a-ZrO2 with a Zr metal gate
functional: ML-r2SCAN meta-GGA
remark: a learned potential made the glass; this method failed a lab check
effective work function: 3.7 eV

AlTaW2O8 in P2/c
functional: ML-r2SCAN+U
B0: 241 GPa

Sc3BS6 in Cmc21
functional: ML-r2SCAN+rVV10
shear elastic modulus: 40 GPa

LiNbF6 in P-31c, #163
functional: ML-r2SCAN0
remark: without LO-TO splitting
top zone-centre optical mode: 739 1/cm

B6H6FeN3O2S in P-1, #2
functional: ML-HSE06 hybrid DFT
estimated Eg: 2.6 eV

Mg2BeSeS2 in R3m, #160
functional: ML-r2SCAN meta-GGA
average lattice thermal conductivity κL at 300 K without isotope scattering (Boltzmann transport equation, r2SCAN): 21 W/m-K

junction between AlAs1−xPx (x = 0.5) and GaAs1−xSbx (x = 0.1875), pseudomorphic on GaAs(001)
functional: ML-HSE06 with spin–orbit coupling
remark: this method failed a lab check
electron barrier from AlAs0.5P0.5 into GaAs0.8125Sb0.1875: 0.2 eV

P213 CoSi(111) on Pbcn BiVO4(010)
functional: ML-r2SCAN+rVV10
remark: this method failed a lab check
interface separation energy: 1.4 J m⁻²

Sm2AlZn3Ga3O12 in P21/m, #11, Si-on-Ga substitution
functional: ML-DD-RSH-CAM
remark: further charges may be stable; 4f levels left out
ε(0/+1) − Ev: 5.9 eV

amorphous Y89Nb11 oxide
functional: ML-r2SCAN+rVV10
remark: a learned potential made the glass
formation energy: -3.7 eV per atom

a-Al0.54Si0.42Zr0.04O1.133N0.398
functional: ML-r2SCAN meta-GGA
remark: a learned potential made the glass
formation energy: -2.5 eV per atom

V2Co5Cu10Si3S20 (101) surface in P212121, #19
functional: an ML model of the study of adsorption in HSE06+D4 (starting from r2SCAN+rVV10's structures)
energy change on sulfur adsorption using the HSE06 hybrid functional with Grimme's D4 dispersion: -0.4 eV